Estimates from a network trained on simulations for known or invented materials:

(La₂O₃)₀.₆₈₁(GeO₂)₀.₁₆₈(ZrO₂)₀.₁₅₁ glass
functional: ML-r2SCAN+rVV10
remark: a learned potential made the glass
Young's modulus (Y): 82 GPa

Y₆AuZn₂ (space group Immm)
functional: ML-r²SCAN
predicted bandgap: 0.00 eV

Ge₃₄As₂₅Sb₄₁ glass (at.%)
functional: ML-r²SCAN
remark: a learned potential made the glass
static dielectric constant: 30.1

BaLaMgTaO6 (space group F-43m), Ta vacancy, in the growth that favours it most
functional: ML-r2SCAN with HSE06 band edges
remark: further charges may be stable
E_form (EF at midgap): 2.57 eV

MnGaTaO₆ (space group P4₂nm), V_O⁰ defect, O-rich conditions
functional: ML-r2SCAN+rVV10
formation energy: 3.10 eV

amorphous Fe76Hf21W3
functional: ML-r²SCAN
remark: a learned potential made the glass; the modulus is about 15% above a fully relaxed glass's
Young's modulus (Y): 130 GPa

BaV₂As₃Pt₂ (space group P4mm)
functional: ML-r²SCAN
remark: without LO-TO splitting
top zone-centre optical mode: 290 cm^-1

Ga₂Sn₂O₅(131) (space group C2/m)
functional: ML-r2SCAN+rVV10
ionization potential: 5.35 eV

Cu₄₂B₃₁C₂₇ glass (at.%, 3.231 g/cm3)
functional: ML-r2SCAN+rVV10
remark: a learned potential made the glass
Young's modulus (Y): 406 GPa

Nb3Au on GaN(10-10)
functional: ML-r2SCAN with HSE06 band edges
remark: this method failed a lab check
Schottky barrier height for electrons: 0.82 eV

Ba₂SnTa₂S₉ (space group Cc)
functional: ML-HSE06
predicted bandgap: 2.03 eV

Pd (111)/1L-Bi₂Se₃
functional: ML-r2SCAN+rVV10 with HSE06 band edges
remark: this method failed a lab check
Schottky barrier height for electrons: -0.49 eV

bilayer PtSe
functional: ML-r2SCAN+rVV10
remark: this method failed a lab check
W_sep: 0.582 J m⁻²

CoMoSeO₆ (space group P2₁)
functional: ML-r2SCAN+U
compression modulus: 47.3 GPa

Mg2CdBr6 (space group I4/mmm)
functional: ML-r2SCAN+rVV10
remark: without LO-TO splitting
top zone-centre optical mode: 280 cm^-1

hexagonal MoC (101̄0) contact on cubic AlP (110)
functional: ML-r2SCAN+rVV10 with HSE06 band edges
remark: this method failed a lab check
Schottky barrier height for electrons: 0.40 eV

CsNiTaO₄(112̄0) (space group R3̄)
functional: ML-r2SCAN+U
ionization potential: 5.55 eV

Cr/Si (001) interface, with Ge segregation
functional: ML-r²SCAN
interfacial energy σ: 1.11 J m⁻²

C₃₁H₂₉Si₂₅N₁₅ glass (2.982 g/cm3)
functional: ML-r²SCAN
remark: a learned potential made the glass
static dielectric constant: 9.0

Sr₂SnO₄ (space group Cmce), La_Sr defect
functional: ML-r2SCAN with HSE06 band edges
remark: further charges may be stable
(+1/0) CTL above the VBM: 4.63 eV

ScRu₆As₄ (space group P6̄m2)
functional: ML-r²SCAN
orientation-averaged linear expansion coefficient α(300 K): 8.2 ×10⁻⁶ K⁻¹

cubic Ir₃Ge₇ (110) contact on tetragonal Ga₂AsP (100) [zincblende (110)]
functional: ML-r2SCAN+rVV10 with HSE06 band edges
remark: this method failed a lab check
Schottky barrier height for electrons: 1.14 eV

Li₂MgHf₂N₄ (space group Pm), Hf_Li defect
functional: ML-HSE06
remark: further charges may be stable
(0/-1) CTL above the VBM: 2.69 eV

FeSeF7 (space group R3m)
functional: ML-r2SCAN+U
me*: 27.3 m_0

tetragonal GeO₂ (110) on top of stannite Cu₂CdGeTe₄ (110)
functional: ML-r2SCAN+rVV10 with HSE06 band edges
valence band offset of the film with respect to the substrate: -3.18 eV

Y3N2Mg3 (space group P-4m2)
functional: ML-r²SCAN
predicted bandgap: 0.00 eV

Cu₂Cd₂Zn₂GeO₇ (space group Imm2)
functional: ML-r²SCAN
rigidity modulus: 28.3 GPa

Ca₂N/1L-antimonene
functional: ML-r2SCAN+rVV10
unrelaxed interfacial cleavage energy: 1.77 J m⁻²

Pd₅InTe (space group P4/mmm)
functional: ML-r²SCAN
electron-phonon resistivity at 300 K: 23.0 μΩ-cm

amorphous Zn42Cu34Ni24 oxide
functional: ML-r2SCAN+rVV10
remark: a learned potential made the glass
density: 5.59 g cm⁻³

Ag2MgF6 (space group P42/mnm)
functional: ML-r2SCAN+U
hole effective mass mh*: 6.5 m_0

KLaHg2SeBr6 (space group P-1)
functional: ML-r2SCAN+rVV10
hole effective mass mh*: 3.06 m_0